# A fitted model's guesses for possibly hypothetical materials

Task: estimate the ML-DFT-r2SCAN result for TiMnFe2Pt2Al2 (P4/mmm).
Answer: hydrostatic bulk modulus 166 GPa